Predictions of a model fitted to DFT for real and hypothetical materials (not simulated directly).

ML-r2SCAN+rVV10 gives La6BiAs4 (100) in Cmcm, #63 a surface energy of 1.03 J/m².